formula	space group	system	method	ionization energy [eV]
BaSrHfSe4	P21/m	(10-1) surface plane, from the bulk band edges	ML-r2SCAN+rVV10	4.57
K3LaV2O8	P21/m	(10-1) surface plane, from the bulk band edges	ML-DFT (r2SCAN)	5.74